Estimates for ideal, clean interfaces

[ML-estimated r²SCAN+rVV10] I4/mcm Pt3Ge(101) on P63/mmc Hf(10-11): separation work = 5 J m-2
[ML-estimated r²SCAN+rVV10] P63/mmc Co(0001) on P63/mmc AuSn(0001): separation work = 2.5 J m-2
[ML-estimated r²SCAN+rVV10] orthorhombic barium hydride (001) covered by bcc cesium(110) (remark: this method failed a lab check: work of separation): separation work = 0.3 J m-2
[ML-estimated r²SCAN+rVV10] rhombohedral copper aluminum oxide (01-12) covered by cubic iron(110) (remark: this method failed a lab check: work of separation): separation work = 1.6 J m-2
[ML-estimated r²SCAN+rVV10] Fm-3m ScSb(100) on Im-3m Nb(111): separation work = 2.1 J m-2
[ML-estimated r²SCAN+rVV10] Cmcm Gd3NbO7(100) on Cmcm Ta3N5(001): separation work = 2 J m-2
[ML-estimated r²SCAN+rVV10] Im-3m Cr(100) on I41md NbP(001): separation work = 3.6 J m-2
[ML-estimated r²SCAN+rVV10] cubic rubidium oxide (110) covered by C15 YRh2(111) (remark: this method failed a lab check: work of separation): separation work = 1.7 J m-2